Estimated by a model fitted to DFT

compound, theory, remark, result
low-pressure Mg3BN3(10-10)/zinc-blende BN(110), ML-estimated r2SCAN+rVV10, -, work of interfacial separation 1.24 J m-2
interface between Fe(110) and ZnAl2O4(001), ML-estimated r2SCAN+rVV10, this method failed a lab check: a work of adhesion's change between two substrates, work of separation (WoS) 1.35 J m-2
tetragonal TiAl(110)/rhombohedral Zr3O(10-11), ML-estimated r2SCAN+rVV10, -, work of interfacial separation 2.87 J m-2
I4/mcm CuAl2(211) on Fm-3m ScSe(100), ML-estimated r2SCAN+rVV10, -, work of interfacial separation 1.32 J m-2
cubic CdSe(111)A/rhombohedral Ca2PI(0001), ML-estimated r2SCAN+rVV10, -, work of interfacial separation 0.67 J m-2
interface between Cu(001) and brookite-structured TiO2(110), ML-estimated r2SCAN+rVV10, this method failed a lab check: a work of adhesion's change between two substrates, work of separation (WoS) 0.92 J m-2
P63/mcm Zr5Si3(10-10) on P63/mmc Be(10-11), ML-estimated r2SCAN+rVV10, -, work of interfacial separation 3.33 J m-2
orthorhombic Zr3AlN(010)/α-Ti2Se(110), ML-estimated r2SCAN+rVV10, -, work of interfacial separation 3.42 J m-2
trigonal Ti3O(0001)/hexagonal AgCoO2(0001), ML-estimated r2SCAN+rVV10, this method failed a lab check: work of separation, work of interfacial separation 2.99 J m-2
tetragonal Ta2Ni(110)/β-Ta2N(10-10), ML-estimated r2SCAN+rVV10, -, work of interfacial separation 4.81 J m-2
α-GaF3(0001)/tetragonal KAgO(101), ML-estimated r2SCAN+rVV10, -, work of interfacial separation 1.05 J m-2
Cmcm Pd3S(001) on Fm-3m TiC(100), ML-estimated r2SCAN+rVV10, -, work of interfacial separation 2.19 J m-2
cubic SrS(100)/rhombohedral Bi2Te2S(0001), ML-estimated r2SCAN+rVV10, -, work of interfacial separation 0.34 J m-2
hexagonal TaB2(10-11)/tetragonal CuAu(110), ML-estimated r2SCAN+rVV10, -, work of interfacial separation 2.67 J m-2
body-centered cubic Mo(100)/β-ThCl4(001), ML-estimated r2SCAN+rVV10, this method failed a lab check: work of separation, work of interfacial separation 1.04 J m-2
R-3m RbLaSe2(0001) on I4/mmm Dy2O2Te(103), ML-estimated r2SCAN+rVV10, -, work of interfacial separation 0.26 J m-2
cubic NiAl(110)/rhombohedral double perovskite Ba2BiSbO6(10-14), ML-estimated r2SCAN+rVV10, this method failed a lab check: work of separation, work of interfacial separation 1.58 J m-2
P6/mmm LaCu2(10-10) on Fm-3m Ag(110), ML-estimated r2SCAN+rVV10, -, work of interfacial separation 2.66 J m-2
cubic ScPd3(110)/tetragonal Mo5Si3(110), ML-estimated r2SCAN+rVV10, -, work of interfacial separation 3.92 J m-2
cubic YNiBi(100)/cubic ZnSe2(100), ML-estimated r2SCAN+rVV10, -, work of interfacial separation 1.98 J m-2
trigonal SrZn2As2(10-11)/orthorhombic KAuO2(010), ML-estimated r2SCAN+rVV10, -, work of interfacial separation 0.21 J m-2
hexagonal WN(10-10)/cubic TiIr3(111), ML-estimated r2SCAN+rVV10, -, work of interfacial separation 2.31 J m-2
hexagonal NiSb(10-10)/FeSi-type PdGa(100), ML-estimated r2SCAN+rVV10, -, work of interfacial separation 1.64 J m-2
hexagonal Nb2AlC(0001)/rhombohedral Pt3Te4(0001), ML-estimated r2SCAN+rVV10, -, work of interfacial separation 2.72 J m-2
hexagonal La10Si8O3(10-10)/trigonal ZrTe2(0001), ML-estimated r2SCAN+rVV10, -, work of interfacial separation 1.18 J m-2
orthorhombic ZrSi(010)/cubic TaN(100), ML-estimated r2SCAN+rVV10, -, work of interfacial separation 2.38 J m-2
cubic V3Sb(100)/rhombohedral AlF3(01-12), ML-estimated r2SCAN+rVV10, this method failed a lab check: work of separation, work of interfacial separation 1.17 J m-2
I4/mcm Pt3Ge(112) on Fm-3m CaF2(110), ML-estimated r2SCAN+rVV10, this method failed a lab check: work of separation, work of interfacial separation 0.8 J m-2
P-3m1 CaMg2As2(0001) on P63mc ZnS(0001)A [4H polytype], ML-estimated r2SCAN+rVV10, -, work of interfacial separation 0.49 J m-2
tetragonal NbP(001)/orthorhombic Ca2SnO4(101), ML-estimated r2SCAN+rVV10, this method failed a lab check: work of separation, work of interfacial separation 2.14 J m-2
Ba(110) on NbSi2(0001) (C40 structure), ML-estimated r2SCAN+rVV10, "this method has passed no lab check, and failed one on pairs that react", work of separation (WoS) 1.91 J m-2
monoclinic HfO2(111)/monoclinic BiS2(10-1), ML-estimated r2SCAN+rVV10, -, work of interfacial separation 0.98 J m-2